Values estimated by a neural network for known or invented materials (not simulated directly):

Calculations on the SrTiO3/Ba0.5Pb0.5Hf0.25Ge0.75O3 heterojunction, pseudomorphic on SrTiTe3(001) with an ML model of a dielectric-dependent hybrid + spin-orbit coupling (remark: this method failed a lab check) yield an electron barrier from the first layer into the second of 0.1 eV.

Calculations on the KTaO3/LaScO3 heterojunction, pseudomorphic on SrTiO3(001) with an ML model of a dielectric-dependent hybrid + spin-orbit coupling (remark: this method failed a lab check) yield a hole barrier from the first layer into the second of -0.3 eV.

With ML-r²SCAN+rVV10 with HSE06 band edges, we obtain for a film of hexagonal Ho(10-10) on pyrochlore La2Sn2O7(100) (remark: this method failed a lab check; 4f levels left out) an electron barrier of 0.1 eV.

With ML-r²SCAN, we obtain for non-crystalline Ti18.9Y13.9Si2.9O64.3 (remark: a learned potential made the glass) a formation energy of -3.2 eV/atom.